ML-r2SCAN with HSE06 band edges gives a ScRu contact to ZnSe (110) (remark: this method failed a lab check) an electron barrier height of 0.54 eV.

ML-r2SCAN with HSE06 band edges predicts that an ErBi contact to β-Ga2O3 (010) (remark: this method failed a lab check; 4f levels left out) has an electron barrier height of 0.08 eV.